Machine-learning estimates, not calculations

Q: What does ML-predicted r2SCAN+rVV10 give for Ni₃B (010) covered by WSi₂ (110)?
A: The work of separation (WoS) is 4.97 J/m^2.

Q: What does ML-predicted r2SCAN+rVV10 give for W₂C (010) covered by Cu₃Al (100)?
A: The work of separation (WoS) is 4 J/m^2.

Task: estimate the ML-predicted r2SCAN+rVV10 result for Pm-3m PrCd(100) on P212121 BaSiO3(001) (remark: this method failed a lab check: work of separation).
Answer: work of separation (WoS) 0.85 J/m^2

Task: estimate the ML-predicted r2SCAN+rVV10 result for Rb₂Se (111) covered by Mo₃Si (100) (remark: this method failed a lab check: work of separation).
Answer: work of separation (WoS) 0.99 J/m^2

Task: estimate the ML-predicted r2SCAN+rVV10 result for the interface between Pd (111) and Al-terminated 211 MAX-structured Nb₂AlC (0001) (remark: this method has passed no lab check, and failed one on pairs that react).
Answer: interfacial cleavage energy 4.93 J/m^2

Task: estimate the ML-predicted r2SCAN+rVV10 result for TlSbTe₂ (0001) covered by Lu (0001) (remark: this method failed a lab check: work of separation).
Answer: work of separation (WoS) 1.74 J/m^2

Task: estimate the ML-predicted r2SCAN+rVV10 result for SrS₂ (112) covered by Ba₃TiS₅ (001).
Answer: work of separation (WoS) 0.78 J/m^2

Task: estimate the ML-predicted r2SCAN+rVV10 result for ZnSe (110) covered by ZnSiAs₂ (101).
Answer: work of separation (WoS) 0.62 J/m^2

Task: estimate the ML-predicted r2SCAN+rVV10 result for Pm-3m CoAl(110) on Pm-3m PdCu3(100).
Answer: work of separation (WoS) 3.55 J/m^2

Q: What does ML-predicted r2SCAN+rVV10 give for Mg₃Sb₂ (0001) covered by Cu (100) (remark: this method failed a lab check: work of separation)?
A: The work of separation (WoS) is 1.61 J/m^2.

Task: estimate the ML-predicted r2SCAN+rVV10 result for Re(0001) on ScPO4(100) (zircon structure) (remark: this method failed a lab check: a work of adhesion's change between two substrates).
Answer: interfacial cleavage energy 0.81 J/m^2

Q: What does ML-predicted r2SCAN+rVV10 give for Fm-3m Ni(111) on Pmn21 Ag3PS4(100) (remark: this method failed a lab check: work of separation)?
A: The work of separation (WoS) is 2.04 J/m^2.

Task: estimate the ML-predicted r2SCAN+rVV10 result for NiF₂ (101) covered by Sr₃P₂O₈ (0001).
Answer: work of separation (WoS) 0.64 J/m^2

Q: What does ML-predicted r2SCAN+rVV10 give for ZrW₂ (111) covered by V₂AlC (0001)?
A: The work of separation (WoS) is 5.54 J/m^2.

Task: estimate the ML-predicted r2SCAN+rVV10 result for P63/mcm Hf5Ge3(10-11) on Ibam Ti6Ge5(011).
Answer: work of separation (WoS) 3.24 J/m^2

Q: What does ML-predicted r2SCAN+rVV10 give for Y₂Ti₂O₇ (110) covered by PtS (101)?
A: The work of separation (WoS) is 0.69 J/m^2.

Q: What does ML-predicted r2SCAN+rVV10 give for CrO₂ (101) covered by Rh₂P (111)?
A: The work of separation (WoS) is 1.81 J/m^2.

Q: What does ML-predicted r2SCAN+rVV10 give for LaCuOS (102) covered by LaSF (001)?
A: The work of separation (WoS) is 1.01 J/m^2.

Task: estimate the ML-predicted r2SCAN+rVV10 result for NaCl (100) covered by CuAu (001) (remark: this method failed a lab check: work of separation).
Answer: work of separation (WoS) 0.51 J/m^2

Task: estimate the ML-predicted r2SCAN+rVV10 result for PtSi (011) covered by TmTl (110).
Answer: work of separation (WoS) 2.46 J/m^2

Task: estimate the ML-predicted r2SCAN+rVV10 result for rhombohedral MoS₂ (0001) covered by Na₃Sb (101̄0).
Answer: work of separation (WoS) 0.35 J/m^2

Task: estimate the ML-predicted r2SCAN+rVV10 result for Ac (111) covered by Ti₅Se₄ (100).
Answer: work of separation (WoS) 1.25 J/m^2

Task: estimate the ML-predicted r2SCAN+rVV10 result for SiO₂ (110) [I4̄2d] covered by VTc (111) (remark: this method failed a lab check: work of separation).
Answer: work of separation (WoS) 2.51 J/m^2

Q: What does ML-predicted r2SCAN+rVV10 give for Fd-3m NdPt2(111) on R-3c Al2O3(0001) (remark: this method failed a lab check: work of separation)?
A: The work of separation (WoS) is 2.4 J/m^2.